At the ML-r²SCAN level, the (010) surface of Sr3BeN (space group C2/m) shows an E_vac − E_F of 2.66 eV.